Values estimated by a neural network for materials that may not exist (not calculations).

Si0.4375Ge0.5625/Si0.75Ge0.25 on Ge(001) by ML-HSE06 + SOC (remark: this method failed a lab check) => valence band offset (first layer relative to the second layer) 0.2 eV
junction between Ge0.875Si0.125 and Al0.6875Ga0.3125As0.875P0.125 grown on Al0.1875Ga0.8125As(001) by ML-HSE06 + SOC (remark: this method failed a lab check) => valence band offset (first layer relative to the second layer) 1.0 eV
In0.25Al0.6875Ga0.0625N/Al0.375Ga0.625N on GaN(0001) by ML-HSE06 + SOC (remark: this method failed a lab check) => valence band offset (first layer relative to the second layer) 0.1 eV
junction between MgTe0.125Se0.875 and Zn0.0625Cd0.5625Mg0.375S0.375Te0.625 grown on InP(110) by ML-HSE06 + SOC (remark: this method failed a lab check) => valence band offset (first layer relative to the second layer) -1.0 eV
In0.5625Al0.4375P/Hg0.4375Zn0.125Mg0.4375Se on InP(001) by ML-HSE06 + SOC (remark: this method failed a lab check) => valence band offset (first layer relative to the second layer) 0.3 eV
junction between MgS and MgSe0.125S0.875 grown on InP(001) by ML-HSE06 + SOC (remark: this method failed a lab check) => valence band offset (first layer relative to the second layer) -0.2 eV
junction between InAs and In0.875Al0.0625Ga0.0625P grown on InAs(001) by ML-HSE06 + SOC (remark: this method failed a lab check) => valence band offset (first layer relative to the second layer) 0.2 eV
junction between ZnO and Al0.75In0.25N grown on GaN(0001) by ML-HSE06 + SOC (remark: this method failed a lab check) => valence band offset (first layer relative to the second layer) 0.3 eV
junction between Si0.375Ge0.5Sn0.125 and Al0.9375Ga0.0625As0.8125P0.1875 grown on Si0.5Ge0.5(001) by ML-HSE06 + SOC (remark: this method failed a lab check) => valence band offset (first layer relative to the second layer) 1.2 eV
junction between In0.875Al0.125As0.125P0.875 and InP grown on GaAs0.3125Sb0.6875(001) by ML-HSE06 + SOC (remark: this method failed a lab check) => valence band offset (first layer relative to the second layer) 0.0 eV
junction between Si and Al0.4375In0.5625As grown on Ge(110) by ML-HSE06 + SOC (remark: this method failed a lab check) => valence band offset (first layer relative to the second layer) -0.1 eV
junction between Ge0.15625Sn0.84375 and Si grown on Si(001) by ML-HSE06 + SOC (remark: this method failed a lab check) => valence band offset (first layer relative to the second layer) 1.4 eV
junction between Ge0.96875Si0.03125 and In0.125Al0.375Ga0.5As0.75Sb0.25 grown on InP(001) by ML-HSE06 + SOC (remark: this method failed a lab check) => valence band offset (first layer relative to the second layer) 0.6 eV
junction between Cd0.625Hg0.375Te and Al0.1875In0.8125Sb grown on CdTe(110) by ML-HSE06 + SOC (remark: this method failed a lab check) => valence band offset (first layer relative to the second layer) -0.4 eV
junction between InAs and Cd0.8125Hg0.1875S grown on In0.625Al0.375As0.4375P0.5625(001) by ML-HSE06 + SOC (remark: this method failed a lab check) => valence band offset (first layer relative to the second layer) 1.3 eV
junction between Ga0.25Al0.75P and In0.3125Ga0.6875As0.0625P0.9375 grown on AlP(001) by ML-HSE06 + SOC (remark: this method failed a lab check) => valence band offset (first layer relative to the second layer) -0.6 eV
junction between Al0.625In0.375As and InAs0.5625P0.1875Sb0.25 grown on InP(110) by ML-HSE06 + SOC (remark: this method failed a lab check) => valence band offset (first layer relative to the second layer) -0.7 eV
junction between In0.1875Al0.125Ga0.6875As and Al0.5In0.5P grown on InP(001) by ML-HSE06 + SOC (remark: this method failed a lab check) => valence band offset (first layer relative to the second layer) 0.6 eV
junction between GaAs and AlSb0.5625As0.4375 grown on In0.5625Ga0.4375As(001) by ML-HSE06 + SOC (remark: this method failed a lab check) => valence band offset (first layer relative to the second layer) 0.2 eV
junction between AlSb0.1875P0.8125 and Ga0.25Al0.75As grown on GaAs(001) by ML-HSE06 + SOC (remark: this method failed a lab check) => valence band offset (first layer relative to the second layer) 0.0 eV
junction between Al0.875Ga0.125As0.625Sb0.375 and Ga0.0625In0.9375As grown on GaSb(001) by ML-HSE06 + SOC (remark: this method failed a lab check) => valence band offset (first layer relative to the second layer) 0.1 eV
GaAs0.1875Sb0.8125/Zn0.125Mg0.875Se on InP(001) by ML-HSE06 + SOC (remark: this method failed a lab check) => valence band offset (first layer relative to the second layer) 2.4 eV
junction between In0.5625Ga0.4375As0.3125P0.6875 and Al0.8125In0.1875P grown on GaAs(110) by ML-HSE06 + SOC (remark: this method failed a lab check) => valence band offset (first layer relative to the second layer) 0.7 eV
junction between Ga0.8125Al0.1875N and In0.3125Al0.625Ga0.0625N grown on GaN(0001) by ML-HSE06 + SOC (remark: this method failed a lab check) => valence band offset (first layer relative to the second layer) -0.2 eV
junction between Si0.59375Ge0.28125Sn0.125 and AlAs grown on GaAs(110) by ML-HSE06 + SOC (remark: this method failed a lab check) => valence band offset (first layer relative to the second layer) 0.9 eV
junction between Cd0.125Mg0.875S0.9375Se0.0625 and Al0.125Ga0.875As0.3125Sb0.6875 grown on GaAs(001) by ML-HSE06 + SOC (remark: this method failed a lab check) => valence band offset (first layer relative to the second layer) -2.5 eV
In0.1875Al0.8125As0.5625Sb0.4375/Al0.25Ga0.75As0.25Sb0.75 on GaSb(001) by ML-HSE06 + SOC (remark: this method failed a lab check) => valence band offset (first layer relative to the second layer) -0.4 eV
junction between GaP and In0.5Al0.3125Ga0.1875P grown on GaAs(001) by ML-HSE06 + SOC (remark: this method failed a lab check) => valence band offset (first layer relative to the second layer) 0.4 eV
junction between Ge and Ga0.5625Al0.4375As grown on Si0.5Ge0.5(001) by ML-HSE06 + SOC (remark: this method failed a lab check) => valence band offset (first layer relative to the second layer) 0.9 eV
junction between In0.75Al0.25As0.75Sb0.25 and In0.8125Al0.1875As0.875P0.125 grown on GaSb(001) by ML-HSE06 + SOC (remark: this method failed a lab check) => valence band offset (first layer relative to the second layer) 0.2 eV
junction between In0.1875Al0.8125As0.6875P0.3125 and In0.5Al0.375Ga0.125As grown on InP(001) by ML-HSE06 + SOC (remark: this method failed a lab check) => valence band offset (first layer relative to the second layer) -0.2 eV
Zn0.25Mg0.75S0.4375Te0.5625/In0.375Al0.625P0.25Sb0.75 on GaSb(001) by ML-HSE06 + SOC (remark: this method failed a lab check) => valence band offset (first layer relative to the second layer) -1.2 eV